## TlF3 (thallium(III) fluoride) (R-3c), neutral missing Tl atom, Tl-rich conditions
ML-r2SCAN results
variation of the total magnetic moment: 1.05 μ_B

## ZrMnNi6HgIr (P-42m)
ML-r2SCAN results
elastic modulus (E): 193 GPa

## Y4InB8Au7C4 (P-1), neutral missing B atom, B-rich conditions
ML-r2SCAN results
E_f (unrelaxed): 2.24 eV

## GaNbO4 (P2/c)
ML-r²SCAN+SOC results
spin-splitting parameter α of the valence band: 0.0000 eV Å

## Nb2MnSi3 (P63/mmc)
ML-r2SCAN results
transport spin polarization Pt: -9 %

## SrMgCr3O8 (P-1)
ML-r²SCAN+U results
predicted band gap volume deformation potential: 0.63 eV

## BaYAuS3 (Cmcm)
ML-r2SCAN results
energy separation between the two lowest conduction bands: 0.10 eV

## La3GaO6 (Pnn2)
ML-r²SCAN+U and HSE06 results
highest longitudinal piezoelectric charge constant d: 1.8 pC/N